# Neural-network predictions for known or invented materials (not calculations)

formula, space group, functional, result
BaSc2Se4, "P2/m, No. 10", ML-DFT (r2SCAN), specific isochoric heat capacity cv at T = 298 K 0.308 J/g·K
NaGdIn4Se8, "P4_1, No. 76", ML-hybrid DFT (HSE06), predicted lowest direct bandgap 1.52 eV
Y4Zn2CoF18, "Pm, No. 6", ML-r2SCAN+U, bandgap pressure coefficient αP -9 meV/GPa
SrY3O5, "Cmcm, No. 63", ML-DFT (r2SCAN), single-crystal elastic constant C12 74 GPa